Neural-network predictions for materials that may not exist (not simulated directly):

Calculations on Mg_{i} migration in tetragonal magnesium hafnium oxide (Mg2HfO4) [No. 91] (ion charge: 2, path: the easiest) with ML-r²SCAN on a learned potential's paths yield a diffusion barrier of 0.6 eV.
With ML-r²SCAN+rVV10, we obtain for monolayer MoSSe (S side down) on Sb(01-12) an unrelaxed work of separation W_sep of 0.4 J/m2.
With ML-HSE06 + spin-orbit coupling, we obtain for the interface of In0.3125Al0.25Ga0.4375As with AlAsP (P content 87.5%), strained to GaAs (001) (remark: this method failed a lab check) a CBO (second layer relative to the first layer) of -0.3 eV.
With ML-r²SCAN, we obtain for the (221) surface plane of orthorhombic Pd-In-Rh compound Pd5InRh2 [No. 65] a γ_surf of 1.5 J/m2.